Machine-learning estimates, not calculations

Compound	Functional	Remark	Result
P-3m1 HfSe2(0001) on I41/a CaMoO4(112)	surrogate r²SCAN+rVV10	-	work per unit area to separate the interface into two free surfaces 0.3 J m-2
α2-Ti₃Al(0001) with a TaN(101̄0) (P6̄2m) overlayer	surrogate r²SCAN+rVV10	-	work per unit area to separate the interface into two free surfaces 6.2 J m-2
tetragonal TaAs(101) with a CsCl-type SmRh(100) overlayer	surrogate r²SCAN+rVV10	-	work per unit area to separate the interface into two free surfaces 3.8 J m-2
Ca(111)/La₂O₃(0001) stack	surrogate r²SCAN+rVV10	this method failed a lab check: a work of adhesion's change between two substrates	reversible work per unit area to separate the interface into two free surfaces 1.1 J m-2
Im-3m Fe(100) on Cmmm Ta5B6(010)	surrogate r²SCAN+rVV10	-	work per unit area to separate the interface into two free surfaces 5.3 J m-2
trigonal HfS₂(0001) with a cubic DyH₂(111) overlayer	surrogate r²SCAN+rVV10	this method failed a lab check: work of separation	work per unit area to separate the interface into two free surfaces 1.5 J m-2
P4/mmm NbRu(111) on Im-3m Mo(111)	surrogate r²SCAN+rVV10	-	work per unit area to separate the interface into two free surfaces 6.5 J m-2
P63/mmc NbSe2(0001) on Cmc21 BaMgF4(010)	surrogate r²SCAN+rVV10	this method failed a lab check: work of separation	work per unit area to separate the interface into two free surfaces 0.3 J m-2